Surrogate-model predictions

ML-r²SCAN+rVV10 gives the Nb<sub>2</sub>AlC (0001) (P6<sub>3</sub>/mmc)/Ti<sub>8</sub>C<sub>5</sub> (0001) (R-3m) interface a work of separation W<sub>sep</sub> of 5.98 J/m2.
ML-r²SCAN+rVV10 predicts that the Cs (110) (Im-3m)/Sr (0001) (P6<sub>3</sub>/mmc) interface has a work of separation W<sub>sep</sub> of 0.36 J/m2.
ML-r²SCAN+rVV10 predicts that the Ru (0001) (P6<sub>3</sub>/mmc)/Au (110) (Fm-3m) interface has a work of separation W<sub>sep</sub> of 3.17 J/m2.
ML-r²SCAN+rVV10 gives a film of Na (110) on Mo-terminated A15-type Mo<sub>3</sub>Si (001) (remark: this method has passed no lab check, and failed one on pairs that react) a work of separation W<sub>sep</sub> of 1.34 J/m2.
ML-r²SCAN+rVV10 predicts that a film of AgMg (110) on TaN-terminated TaN (11−21) (ε-TaN type) (remark: this method has passed no lab check, and failed one on pairs that react) has a work of separation W<sub>sep</sub> of 2.16 J/m2.
ML-r²SCAN+rVV10 gives the ScB<sub>12</sub> (110) (Fm-3m)/Sr<sub>3</sub>P<sub>2</sub>O<sub>8</sub> (01-12) (R-3m) interface (remark: this method failed a lab check: work of separation) a work of separation W<sub>sep</sub> of 1.9 J/m2.
ML-r²SCAN+rVV10 gives the YbHg (111) (Pm-3m)/WN (10-10) (P-6m2) interface a work of separation W<sub>sep</sub> of 1.82 J/m2.
ML-r²SCAN+rVV10 predicts that Pnma NiGe(001) on F-43m NiMnSb(110) has a work of separation W<sub>sep</sub> of 2.19 J/m2.
ML-r²SCAN+rVV10 gives the V<sub>8</sub>N (100) (P4<sub>2</sub>/mnm)/BaAgSb (11-20) (P6<sub>3</sub>/mmc) interface (remark: this method failed a lab check: work of separation) a work of separation W<sub>sep</sub> of 2.34 J/m2.
ML-r²SCAN+rVV10 predicts that P-6m2 WC(10-11) on P63/mmc Ti2GaC(0001) has a work of separation W<sub>sep</sub> of 5.08 J/m2.
ML-r²SCAN+rVV10 gives the VIr<sub>3</sub> (110) (Pm-3m)/Rh (100) (Fm-3m) interface a work of separation W<sub>sep</sub> of 5.75 J/m2.
ML-r²SCAN+rVV10 gives the ScNi<sub>2</sub> (110) (Fd-3m)/ZrB<sub>2</sub> (0001) (P6/mmm) interface a work of separation W<sub>sep</sub> of 5.35 J/m2.